Surrogate-model predictions

* Hf2Te(001) [C2/m]/BiOF(001) [P4/nmm]: ML-estimated r2SCAN+rVV10 (remark: this method failed a lab check: work of separation) work of separation W_sep 0.9 J/m^2
* Pt3Si(11-1) [C2/m]/PtSe2(0001) [P-3m1]: ML-estimated r2SCAN+rVV10 work of separation W_sep 1.3 J/m^2
* TaNi3(001) [Pmmn]/ZrS2(0001) [P-3m1]: ML-estimated r2SCAN+rVV10 (remark: this method failed a lab check: work of separation) work of separation W_sep 1.5 J/m^2
* Al(001) deposited on CrB-structured NbB(010): ML-estimated r2SCAN+rVV10 (remark: this method has passed no lab check, and failed one on pairs that react) work of separation W_sep 3.5 J/m^2
* Pm-3m Ti3InN(111) on Fd-3m Mg2GeO4(111): ML-estimated r2SCAN+rVV10 (remark: this method failed a lab check: work of separation) work of separation W_sep 3.6 J/m^2
* P-3m1 TiS2(0001) on P-3m1 BaMg2Sb2(0001): ML-estimated r2SCAN+rVV10 work of separation W_sep 0.7 J/m^2
* LuPO4(110) [I41/amd]/BeS(110) [F-43m]: ML-estimated r2SCAN+rVV10 work of separation W_sep 1.3 J/m^2
* ThO2(111) [Fm-3m]/InSe(0001) [P63/mmc]: ML-estimated r2SCAN+rVV10 work of separation W_sep 0.5 J/m^2
* Fm-3m ThSe(100) on P6/mmm AlB2(10-12): ML-estimated r2SCAN+rVV10 work of separation W_sep 2.5 J/m^2
* Sr2Nb5O9(001) [P4/mmm]/YCu5(0001) [P6/mmm]: ML-estimated r2SCAN+rVV10 work of separation W_sep 2.1 J/m^2
* P-3m1 TiS2(0001) on P63/m Si3N4(11-20): ML-estimated r2SCAN+rVV10 work of separation W_sep 0.9 J/m^2
* Pnma LaBO3(011) on Pnma TlF3(010): ML-estimated r2SCAN+rVV10 work of separation W_sep 1 J/m^2
* Ti2O(0001) [P-3m1]/Ir(111) [Fm-3m]: ML-estimated r2SCAN+rVV10 work of separation W_sep 6.6 J/m^2
* AgGaS2(110) [I-42d]/RbTmO2(10-11) [R-3m]: ML-estimated r2SCAN+rVV10 work of separation W_sep 0.8 J/m^2
* ScAl3(111) [Pm-3m]/Ag3Sn(100) [Pmmn]: ML-estimated r2SCAN+rVV10 work of separation W_sep 2.2 J/m^2
* ThRh3(110) [Pm-3m]/ZrMo2(100) [Fd-3m]: ML-estimated r2SCAN+rVV10 work of separation W_sep 5.2 J/m^2
* Pd3Sn(111) [Pm-3m]/ZnS(110) [F-43m]: ML-estimated r2SCAN+rVV10 (remark: this method failed a lab check: work of separation) work of separation W_sep 0.9 J/m^2
* WC(10-11) [P-6m2]/Au(100) [Fm-3m]: ML-estimated r2SCAN+rVV10 work of separation W_sep 3.4 J/m^2
* ZrGe2(021) [Cmcm]/Ta(110) [Im-3m]: ML-estimated r2SCAN+rVV10 work of separation W_sep 3.6 J/m^2
* Cu3Al(001) [Pmmn]/Pm(0001) [P63/mmc]: ML-estimated r2SCAN+rVV10 work of separation W_sep 2.8 J/m^2
* Pd4S(100) [P-421c]/InGaO3(0001) [P63/mmc]: ML-estimated r2SCAN+rVV10 (remark: this method failed a lab check: work of separation) work of separation W_sep 1.5 J/m^2
* NaF(100) [Fm-3m]/SnO2(100) [P42/mnm]: ML-estimated r2SCAN+rVV10 work of separation W_sep 0.7 J/m^2
* Sr2Nb2O7(010) [Cmc21]/CaO(100) [Fm-3m]: ML-estimated r2SCAN+rVV10 work of separation W_sep 0.7 J/m^2
* RuAs2(010) [Pnnm]/LiO(0001) [P63/mmc]: ML-estimated r2SCAN+rVV10 work of separation W_sep 2.2 J/m^2